These calculated values have been blurred a little, so none is exact.

According to approximate HSE06 hybrid DFT, the E_bind for Se(S)^× + W(Mo)^× → (Se(S)-W(Mo))^× (positive means attraction) for Se at the S position adjacent to W at the Mo position in 2H-molybdenum disulfide equals -0.65 eV.
Applied to Bi substituting for As or P at the In0.5Ga0.5As/InP(001) interface (at a coverage of 1.43 × 10¹⁴ atoms cm⁻²), approximate HSE06 hybrid DFT gives the site energy when replacing arsenic in the interior of In0.5Ga0.5As, with the main interface site taken as zero as -0.1 eV.
When C(i) migration in zinc-blende gallium arsenide (#216, q = 0, unpaired electrons: 2) (remark: The search reached its limit of time before it had tried every likely hop, so a lower path is likelier than usual; If the spin changes on the way, to 0 unpaired electrons, the barrier in r2SCAN could be as low as 0.86 eV; If the spin changes on the way, to 0 unpaired electrons, the barrier in HSE06 could be as low as 0.87 eV) is treated with approximate r2SCAN meta-GGA, the migration barrier for 3D diffusion is about 1.11 eV.
This section concerns Al at the Zr position adjacent to C at the O position in baddeleyite (zirconia), whose transition level ε(+/3−) measured from the VBM in approximate r2SCAN meta-GGA is 3.02 eV.
Within the approximate HSE06 hybrid DFT approximation, the E_bind for neutral pair from neutral constituents (positive means attraction) for the H interstitial adjacent to the H interstitial in hexagonal boron nitride takes the value 3.76 eV.
Entry for the Si–vacancy pair moving on the Au sublattice in fcc gold (#225): approximate r2SCAN meta-GGA vacancy formation energy = 0.63 eV.
Checked the approximate r2SCAN meta-GGA activation energy for diffusion for the Ru–vacancy pair moving on the Ti sublattice in hcp titanium (#194) and got 3.1 eV.
Approximate HSE06 hybrid DFT E_bind for neutral pair from neutral constituents (positive means attraction) for B on C's site next to Ge on Si's site in 4H-SiC (P63mc): about -0.07 eV.
